Machine-learning estimates for materials that may not exist (not simulated directly):

ML-r2SCAN+rVV10 run on Ac4ZrN4 (space group R-3m) finished: plasmonic quality −ε1/ε2 at 633 nm = 0.29
ML-r2SCAN run on CrSc6Ni6 (space group Immm) finished: plasmonic quality −ε1/ε2 at 633 nm = 0.14
ML-r2SCAN run on WNi3Cu2 (space group C2/m) finished: plasmonic quality −ε1/ε2 at 633 nm = 0.13
ML-r2SCAN run on DyPdSn (space group P-62m) finished: plasmonic quality −ε1/ε2 at 633 nm = 0.07
ML-r2SCAN run on CsCl-type YbRu finished: plasmonic quality −ε1/ε2 at 633 nm = 0.57
ML-r2SCAN run on LaZn5Ni2Au5 (space group P1) finished: plasmonic quality −ε1/ε2 at 633 nm = 0.47
ML-r2SCAN+rVV10 run on Mg4La4GeSb3 (space group P3m1) finished: plasmonic quality −ε1/ε2 at 633 nm = 0.03
ML-r2SCAN run on Li2PdMg (space group F-43m) finished: plasmonic quality −ε1/ε2 at 633 nm = 3.59
ML-r2SCAN run on Mg8CoZn2Ir (space group P2/m) finished: plasmonic quality −ε1/ε2 at 633 nm = 0.42
ML-r2SCAN run on Mg2Ir2Ag3 (space group C2/m) finished: plasmonic quality −ε1/ε2 at 633 nm = 0.27
ML-r2SCAN run on Ba2LaAu (space group P4mm) finished: plasmonic quality −ε1/ε2 at 633 nm = 0.51
ML-r2SCAN run on Ca2Au3Al4Mn2 (space group Cmmm) finished: plasmonic quality −ε1/ε2 at 633 nm = 0.49